# Approximate values from a learned model for known or invented materials

With ML-r2SCAN+rVV10, we obtain for orthorhombic Ag4SiTe4 [Cmcm] an estimated band gap with spin-orbit coupling of 0.30 eV. With ML-r²SCAN, we obtain for orthorhombic RbSnF3 [Pnma] a r2SCAN gap without the coupling of 4.02 eV.